ML estimates for possibly hypothetical materials (not calculations)

With ML-r2SCAN meta-GGA, we obtain for CoAuS2 (R-3m) a reflectance R (hν < E<sub>g</sub>) of 0.322.
With ML-r2SCAN and HSE06, we obtain for MgNdF6 (R-3) a reflectance R (hν < E<sub>g</sub>) of 0.0539.
Calculations on MgZn3Se4 (I-42m) with ML-HSE06 hybrid DFT yield a reflectance R (hν < E<sub>g</sub>) of 0.161.
With ML-HSE06 hybrid DFT, we obtain for CsSrFe3O6 (P21) a reflectance R (hν < E<sub>g</sub>) of 0.094.
Calculations on Na2Pd(OH)6 (P-3) with ML-HSE06 hybrid DFT yield a reflectance R (hν < E<sub>g</sub>) of 0.077.
Calculations on Pr<sub>3</sub>Sc<sub>2</sub>Ti<sub>5</sub>O<sub>20</sub> (P-1) with ML-PBEsol+U yield a reflectance R (hν < E<sub>g</sub>) of 0.175.
Calculations on TaAl<sub>2</sub>O<sub>5</sub> (Pnma) with ML-r2SCAN+U and PBEsol+U yield a reflectance R (hν < E<sub>g</sub>) of 0.129.
With ML-r2SCAN meta-GGA, we obtain for K<sub>2</sub>Mn<sub>3</sub>Se<sub>4</sub> (Cmm2) a reflectance R (hν < E<sub>g</sub>) of 0.142.
Calculations on Zn(IO3)2 (P21) with ML-r2SCAN and HSE06 yield a reflectance R (hν < E<sub>g</sub>) of 0.096.
With ML-r2SCAN and r2SCAN+rVV10, we obtain for Sr<sub>2</sub>Sn<sub>10</sub>Se<sub>3</sub>O<sub>9</sub> (Fmm2) a reflectance R (hν < E<sub>g</sub>) of 0.211.
Calculations on BiNi<sub>2</sub>YO<sub>6</sub> (R3) with ML-HSE06 hybrid DFT yield a reflectance R (hν < E<sub>g</sub>) of 0.140.
Calculations on FrZr<sub>2</sub>(PO<sub>4</sub>)<sub>3</sub> (R-3c) with ML-HSE06 hybrid DFT yield a reflectance R (hν < E<sub>g</sub>) of 0.0665.
With ML-HSE06 hybrid DFT, we obtain for Sr<sub>2</sub>HfSe<sub>4</sub> (I4/mmm) a reflectance R (hν < E<sub>g</sub>) of 0.195.
With ML-HSE06 hybrid DFT, we obtain for TeAsPWO<sub>9</sub> (P-1) a reflectance R (hν < E<sub>g</sub>) of 0.100.
With ML-r2SCAN and r2SCAN+rVV10, we obtain for CaMgSb<sub>4</sub>Cl<sub>4</sub>O<sub>6</sub> (Pca2<sub>1</sub>) a reflectance R (hν < E<sub>g</sub>) of 0.112.
Calculations on Cu<sub>2</sub>WO<sub>5</sub> (C2/m) with ML-HSE06 hybrid DFT yield a reflectance R (hν < E<sub>g</sub>) of 0.100.
Calculations on Sc<sub>2</sub>FeTeO<sub>6</sub> (C2) with ML-r2SCAN+U and PBEsol+U yield a reflectance R (hν < E<sub>g</sub>) of 0.148.
With ML-r2SCAN meta-GGA, we obtain for SrGaGe<sub>5</sub>O<sub>2</sub>N<sub>7</sub> (P1) a reflectance R (hν < E<sub>g</sub>) of 0.126.
Calculations on Zn<sub>4</sub>Co<sub>2</sub>Cu<sub>2</sub>Sn<sub>2</sub>TeS<sub>11</sub> (Imma) with ML-r2SCAN and r2SCAN+rVV10 yield a reflectance R (hν < E<sub>g</sub>) of 0.262.
With ML-r2SCAN and r2SCAN+rVV10, we obtain for BaSr<sub>4</sub>O<sub>5</sub> (I4/mmm) a reflectance R (hν < E<sub>g</sub>) of 0.095.
Calculations on ZnAg6GeP12N2 (I-42d) with ML-HSE06 hybrid DFT yield a reflectance R (hν < E<sub>g</sub>) of 0.275.
With ML-r2SCAN meta-GGA, we obtain for CuCoON (Pmc2<sub>1</sub>) a reflectance R (hν < E<sub>g</sub>) of 0.332.
With ML-HSE06 hybrid DFT, we obtain for Sr2YInSe5 (Cmc21) a reflectance R (hν < E<sub>g</sub>) of 0.178.
Calculations on BaYCuBO<sub>5</sub> (P4mm) with ML-PBEsol+U yield a reflectance R (hν < E<sub>g</sub>) of 0.157.
Calculations on KGa(CO<sub>3</sub>)<sub>2</sub> (R-3) with ML-r2SCAN and HSE06 yield a reflectance R (hν < E<sub>g</sub>) of 0.0533.
Calculations on KMgRhF<sub>6</sub> (Imma) with ML-HSE06 hybrid DFT yield a reflectance R (hν < E<sub>g</sub>) of 0.0401.
With ML-HSE06 hybrid DFT, we obtain for CaReF5 (C2/c) a reflectance R (hν < E<sub>g</sub>) of 0.0384.
Calculations on Mg<sub>4</sub>Ta<sub>6</sub>N<sub>12</sub>Se (I-43m) with ML-HSE06 hybrid DFT yield a reflectance R (hν < E<sub>g</sub>) of 0.188.
Calculations on Sn<sub>2</sub>MoO<sub>5</sub> (C2/m) with ML-HSE06 hybrid DFT yield a reflectance R (hν < E<sub>g</sub>) of 0.129.
With ML-r2SCAN and r2SCAN+rVV10, we obtain for HfHAsO4 (P21/c) a reflectance R (hν < E<sub>g</sub>) of 0.101.
Calculations on orthorhombic EuAs2O4 (Pbcn, orthorhombic) with ML-r2SCAN and HSE06 yield a reflectance R (hν < E<sub>g</sub>) of 0.099.
With ML-HSE06 hybrid DFT, we obtain for La5Ni2O12 (C2/m) a reflectance R (hν < E<sub>g</sub>) of 0.172.